* K2(H6TeO6)(SO4) (space group P4_32_12, tetragonal): ML-r2SCAN F_vib including zero-point energy at 600 K 47 meV per atom
* MnRhIr2 (space group I-4m2, tetragonal): ML-r2SCAN CIELAB lightness L* 86